## Hf3MnC4 (Cmmm, orthorhombic)
ML-DFT (r2SCAN) results
rigidity modulus: 185 GPa

## MnPdAl (P63/mmc, hexagonal), neutral Al vacancy (V_Al), aluminum chemical potential at its upper limit
ML-DFT (r2SCAN) results
E_f: 2.1 eV

## K2CaCdAs2 (P-4m2, tetragonal), K vacancy diffusion, ion charge: 2, path: the easiest
ML-HSE06 on a learned potential's paths results
migration energy: 0.4 eV

## Tm6Mo16Al7 (Fm-3m, cubic)
ML-r2SCAN, quasi-harmonic to first order results
r2SCAN-calculated average linear thermal expansivity at room temperature: 7 ppm/K

## MoTe (Cmcm, orthorhombic), (131) surface
ML-BEEF-vdW, on RPBE's structures results
H adsorption energy (BEEF-vdW): 0.2 eV

## amorphous Co43La37Al20 oxide
ML-DFT (r2SCAN) results
remark: a learned potential made the glass
DC dielectric constant: 18

## CsPt2S3 (R-3m, rhombohedral), calculated at 300 K
ML-DFT (r2SCAN) results
isotope-pure lattice thermal conductivity (LTC): 3.0 W m-1 K-1

## EuAl2As3P6S3O36 (P-1, triclinic)
ML-DFT (r2SCAN) results
predicted band gap Eg: 0.4 eV

## BiAlxSc1−xO3 (x = 0.75)/LaGaxSc1−xO3 (x = 0.5) heterojunction, pseudomorphic on PbHfO3(001)
an ML model of a dielectric-dependent hybrid with spin–orbit coupling results
remark: this method failed a lab check
valence band discontinuity ΔEv (positive if higher in BiAl0.75Sc0.25O3): 0.7 eV

## CuGaTe2 (I-42d), Te on Ga's site
ML-r2SCAN with HSE06 band edges results
remark: further charges may be stable
(0/+1) CTL above the VBM: 0.4 eV

## AgC3O5N5 (P21/c, monoclinic)
ML-DFT (r2SCAN) results
remark: without LO-TO splitting
highest Γ-point phonon frequency: 2066 cm^-1

## Zn4Si21Ge3Bi4 (P-6m2, hexagonal)
ML-DFT (r2SCAN) results
predicted band gap Eg: 0.0 eV

## LiBiHgF6 (P-31c, trigonal)
ML-DFT (r2SCAN) results
effective mass of a hole (m*h): 1.4 m_0

## Ti3Bi/ZrO2
ML-DFT (r2SCAN) results
remark: a learned potential made the glass; this method failed a lab check
effective work function: 3.7 eV

## LaY7Cu4 (P4/mmm)
ML-DFT (r2SCAN) results
predicted band gap Eg: 0.0 eV

## amorphous Si0.55Al0.32La0.13O1.78
ML-DFT (r2SCAN) results
remark: a learned potential made the glass
energy of formation (E_form): -3.1 eV atom⁻¹

## Sb2SiTe4 (P3121)
ML-r2SCAN+rVV10 results
rigidity modulus: 17 GPa

## RbKTh4Sb4ON (P4/mmm, tetragonal)
ML-DFT (r2SCAN) results
rigidity modulus: 23 GPa

## amorphous S0.44As0.31Ge0.25
an ML model of a learned potential results
mass density ρm: 3.4 g/cm³

## Ba0.5Pb0.5Hf0.75Ti0.25O3/SrSn0.25Ti0.75O3 on La0.5Bi0.5Al0.25In0.75O3(001)
an ML model of a dielectric-dependent hybrid with spin–orbit coupling results
remark: this method failed a lab check
conduction band discontinuity ΔEc (positive if higher in SrSn0.25Ti0.75O3): -0.6 eV

## Ca2SiO4 (100) grown on KMgH3 (110)
ML-r2SCAN+rVV10 results
remark: this method failed a lab check
work of separation per unit area: 0.9 J/m²

## Al6(BO3)5F3 (P63/m, hexagonal), (0001) surface, from the bulk band edges
ML-DFT (r2SCAN) results
ionization potential (IP): 8.6 eV

## Fe6Co4Te3 (P63/mmc, hexagonal), (10-10) surface
an ML model of the study of adsorption in HSE06 (starting from r2SCAN+rVV10's structures) results
hydrogen adsorption energy calculated with the HSE06 hybrid functional: -0.5 eV

## MgF2 (110) with a TmNiSb (110) overlayer, coincidence cell 3
ML-r2SCAN+rVV10 with HSE06 band edges results
remark: 4f levels left out
valence band discontinuity ΔEv (positive if higher in TmNiSb): 7.0 eV

## La9Ag5Au4 (Fmm2, orthorhombic)
ML-DFT (r2SCAN) results
Drude plasma energy ħΩ_p: 2.4 eV

## SrLa2Ta2N6 (I4/mmm, tetragonal)
ML-DFT (r2SCAN) results
optical permittivity ε_opt: 9

## zinc gallium telluride (ZnGa2Te4) (I-4, tetragonal)
ML-DFT (r2SCAN) results
effective mass of a hole (m*h): 0.5 m_0

## RuB2/diamond (001) stack
ML-DFT (r2SCAN) results
interfacial energy γ: 4.1 J/m²

## Y2BeC2 (I4/mmm, tetragonal), (103) surface
ML-r2SCAN+rVV10 results
electron work function: 3.4 eV

## amorphous Si0.6La0.36Te0.04O1.82
ML-r2SCAN+rVV10 results
remark: a learned potential made the glass
elastic modulus: 70 GPa

## CsGaTe2 (I-42d, tetragonal), neutral Te vacancy (V_Te), tellurium chemical potential at its upper limit
ML-r2SCAN+rVV10 results
E_f: 2.2 eV

## K2LiSb3O9 (P-3, trigonal), (10-11) surface
ML-DFT (r2SCAN) results
surface energy σ: 0.7 J/m²